According to ML-DFT-r2SCAN, Rh3Te2 (P21/m, no. 11) has a shear modulus of 49 GPa.
At the ML-DFT-r2SCAN level, MgMoCo2 (P4/mmm) shows a shear modulus of 76 GPa.